Estimates, from a fitted model

For each compound: ML-estimated maximum zone-centre phonon frequency [cm-1]; ML-estimated T_m [kelvins]; ML-estimated volume modulus [GPa]; ML-estimated characteristic Debye temperature [K]; ML-estimated volume per atom V₀ [Å³]
Sr2AlFeSe5: 356, 1300, 43.1, 221, 25.6
CsScV2O7 (P21/c): 983, 1500, 47.0, 346, 16.75
BaCr2Mo2O10: 930, 1700, 59, 367, 14.47
CNF: 2383, 190, 5.9, 185, 15.10
Yb1.6Y0.4Si4CN6: 1144, 2200, 169, 623, 11.64
Ca6O8Ru (Fm-3m): 571, 2200, 119, 550, 13.65
PrScSn: 213, 1900, 61, 262, 27.4
CsZn13: 229, 850, 57, 300, 17.68